Estimates for ideal, clean interfaces

InS (010) covered by PtTe (0001) | ML-r2SCAN+rVV10 (remark: this method failed a lab check: work of separation) | work of separation per unit area: 0.36 J m-2
HfB<sub>2</sub> (0001) covered by NbSe<sub>2</sub> (0001) | ML-r2SCAN+rVV10 | work of separation per unit area: 2.94 J m-2
Ag (001) on top of TiSi-terminated Ti<sub>5</sub>Si<sub>3</sub> (0001) | ML-r2SCAN+rVV10 (remark: this method has passed no lab check, and failed one on pairs that react) | interface separation energy: 2.23 J m-2
TeO<sub>2</sub> (110) covered by Ir<sub>2</sub>P (111) | ML-r2SCAN+rVV10 (remark: this method failed a lab check: work of separation) | work of separation per unit area: 1.51 J m-2
Bi (01-12) covered by NbPd<sub>3</sub> (112) | ML-r2SCAN+rVV10 | work of separation per unit area: 2.18 J m-2
SnSe (010) [Cmcm] covered by ZnGa<sub>2</sub>O<sub>4</sub> (100) | ML-r2SCAN+rVV10 | work of separation per unit area: 0.87 J m-2
rhombohedral CuAlO<sub>2</sub> (01-12) covered by Sr<sub>2</sub>Ta<sub>2</sub>O<sub>7</sub> (010) | ML-r2SCAN+rVV10 | work of separation per unit area: 0.83 J m-2
CuAu<sub>3</sub> (111) covered by ScB<sub>2</sub> (0001) | ML-r2SCAN+rVV10 | work of separation per unit area: 3.62 J m-2
hexagonal Co (0001) covered by Ti<sub>2</sub>InN (0001) | ML-r2SCAN+rVV10 | work of separation per unit area: 5.39 J m-2
Co<sub>2</sub>B (101) covered by NbRu (110) | ML-r2SCAN+rVV10 | work of separation per unit area: 4.89 J m-2
MgSiN<sub>2</sub> (100) covered by monoclinic HfO<sub>2</sub> (10-1) | ML-r2SCAN+rVV10 | work of separation per unit area: 2.53 J m-2
V (110) covered by NbTe<sub>2</sub> (20-1) | ML-r2SCAN+rVV10 | work of separation per unit area: 2.08 J m-2
CdO (100) covered by Gd<sub>2</sub>BiO<sub>2</sub> (001) | ML-r2SCAN+rVV10 (remark: this method failed a lab check: work of separation) | work of separation per unit area: 2.52 J m-2
Ni (111) on top of Ti-terminated Ti<sub>2</sub>SC (0001) | ML-r2SCAN+rVV10 (remark: this method has passed no lab check, and failed one on pairs that react) | interface separation energy: 5.15 J m-2
Os (10-11) covered by FeCo (110) | ML-r2SCAN+rVV10 | work of separation per unit area: 5.38 J m-2
Ru (0001) on top of B-terminated Mo<sub>2</sub>B (001) | ML-r2SCAN+rVV10 (remark: this method has passed no lab check, and failed one on pairs that react) | interface separation energy: 5.05 J m-2